Approximate values: calculated results with some random noise added.

The association energy for n-type limit, EF = Ec (isolated defects minus complex) for a B substitutional on Si complexed with a Ga substitutional on Si in 4H-carborundum, according to approximate HSE06, is about 0.0 eV.
In the case of a C substitutional on O complexed with a Si substitutional on Hf in monoclinic hafnium zirconate (HfZrO4) (Pc, ordered alloy phase) (remark: the host may rearrange around C_O–Si_Hf(+6); C_O–Si_Hf(+6) may not be converged; the host may rearrange around C_O(+6); C_O(+6) may not be converged), the association energy for C_{O}[6+] + Si_{Hf}[0] ⇌ (C_{O}-Si_{Hf})[6+] (isolated defects minus complex) from approximate PBE0 is about 2.6 eV.
The approximate HSE06 number for the association energy for Cl_{S}[+] + Se_{S}[0] ⇌ (Cl_{S}-Se_{S})[+] (isolated defects minus complex) of Cl on S's site next to Se on S's site in 2H-MoS2 (P63/mmc) is about -0.3 eV.
We report the approximate PBE0 association energy for Ba_{Hf}[2−] + N_{O}[+] ⇌ (Ba_{Hf}-N_{O})[−] (isolated defects minus complex) for a Ba substitutional on Hf complexed with a N substitutional on O in monoclinic hafnium dioxide as about 2.02 eV.
The table lists the approximate r2SCAN association energy for La_{Al}[0] + Zr_{Al}[+] ⇌ (La_{Al}-Zr_{Al})[+] (isolated defects minus complex) for a La substitutional on Al complexed with a Zr substitutional on Al in sapphire (aluminium oxide) as about 0.12 eV.
In the case of a C substitutional on O complexed with interstitial Ga in monoclinic gallia, the association energy for n-type limit, EF = Ec (isolated defects minus complex) from approximate HSE06 is about 3.1 eV.
The association energy for p-type limit, EF = Ev (isolated defects minus complex) that approximate HSE06 assigns to a substitutional Sb impurity complexed with C at an interstitial site in elemental silicon (Si) is about 0.0 eV.
Our approximate PBE0 estimate of the association energy for Vac_{O}[2+] + Vac_{Zr}[2−] ⇌ (Vac_{O}-Vac_{Zr})[0] (isolated defects minus complex) for a vacancy of O next to a vacancy of Zr in ZrSiO4 (I41/amd) is about 2.85 eV.
System: a Te substitutional on As complexed with a vacant Al site in aluminium arsenide (AlAs) (remark: v_Al can rearrange into a lower defect); functional: approximate HSE06; association energy for Te_{As}[+] + Vac_{Al}[3−] ⇌ (Te_{As}-Vac_{Al})[2−] (isolated defects minus complex): about 1.40 eV.
For a system consisting of N on O's site next to Y on Al's site in alpha-Al2O3 (R-3c) (remark: the host may rearrange around N_O–Y_Al(+3)), the approximate PBE0 association energy for N_{O}[3+] + Y_{Al}[0] ⇌ (N_{O}-Y_{Al})[3+] (isolated defects minus complex) is about 0.8 eV.
